Machine-learning estimates, not calculations

{"formula": "Im-3m W(100) on P4/mbm V3B2(100)", "xc": "ML-estimated r2SCAN+rVV10", "interfacial work of separation [J m⁻²]": 6.78}
{"formula": "hexagonal NiAs(10-10)/tetragonal Nb₃Si₂(100) junction", "xc": "ML-estimated r2SCAN+rVV10", "interfacial work of separation [J m⁻²]": 2.96}